Crystal  Symmetry  Theory  Remark  Result
face-centered cubic Au(111)/orthorhombic AgCu2PS4(010) interface  -  ML-r2SCAN+rVV10 with HSE06 band edges  this method failed a lab check  electron barrier 1.5 eV
bilayer of Sb2Se2S  -  ML-r2SCAN+rVV10  this method failed a lab check  work of separation 0.30 J/m²
InAs/In0.25Al0.4375Ga0.3125Sb, strained to InP0.6875Sb0.3125 (001)  -  ML-HSE06+SOC  this method failed a lab check  hole barrier from the first layer into the second -0.5 eV
Sr7BeCd7As8H8  #2  ML-r²SCAN  -  electron effective mass 0.3 m_e